Estimates, from a fitted model

Columns: ML-estimated bandgap [eV]; ML-estimated compression modulus [gigapascals]; ML-estimated high-frequency dielectric constant; ML-estimated enthalpy of formation [eV per atom]
Nb3O12TlW2, 1.88 136 5.8 -2.44
Al4Ca2Rb3S12Ta, 3.25 25.7 4.09 -1.63
DyFe2KO5, 1.83 129 4.82 -2.39
Cd2Si, 0.51 63 17.5 0.02
CuSb0.48Al0.52Se2, 1.49 48.7 8.9 -0.51
NaBr0.95I0.05, 6.62 20.2 2.62 -1.84
Sr0.9Ba0.1O1.968, 4.31 82 3.12 -2.24
AgCrTe2, 0.04 45.6 14.3 -0.32
Bi2Cl6K2, 2.46 20.8 3.72 -1.46
Rb0.85K0.15LaO2, 5.02 67 3.45 -2.90
O0.1C1.9H3SN, 2.75 9.7 3.28 0.02
Y4Mo1.97S0.03O11, 2.87 133 4.38 -3.20
Cl3HgK, 3.77 20.9 3.10 -1.40
Fe2O6Zn3, 2.12 173 4.75 -1.76
Br2MnO6, 2.60 21.5 4.16 -0.43
YRhO3, 1.83 195 6.7 -2.50
F2S5Zn6, 2.89 65 4.91 -1.32
Cl4Ir3Pr2, 1.34 76 7.2 -1.53
Mg6P7, 1.58 61 8.5 -0.65
Ba2HoNbTe6, 0.37 39.9 10.2 -1.34
Se0.97S0.03, 1.92 14.4 8.5 0.03
Mg0.92Ca0.08Bi2S6, 1.17 46.7 9.5 -0.55
K0.6Rb0.4I, 5.71 11.5 2.66 -1.69
PbS0.74Se0.26 (Fm-3m, cubic), 0.33 53 18.7 -0.50
Ca2Mo3O8, 1.18 135 5.3 -2.50
Mg2O5Tb, 4.53 143 3.48 -2.98
Ag3As0.9Sb0.1Se3, 1.83 26.4 8.9 -0.14
Bi2Se2.6S0.4 (R-3m, rhombohedral), 0.35 43.3 21.0 -0.30
Na2ZnSi0.5Ge1.5S6, 3.15 28.6 4.33 -0.92
Na2PPbS8Sb3, 1.83 25.1 7.5 -0.54
Fe2HoO4, 0.44 137 5.2 -2.43
Tl4V2S11, 1.52 23.9 6.9 -0.49